BeMg2O3 in P-3m1, no. 164 by ML-r2SCAN, without spin-orbit coupling, over all directions => conduction-band effective mass 0.4 m_0
BiCu3Se3 in R-3 by ML-r²SCAN => conduction-band effective mass 0.3 m_0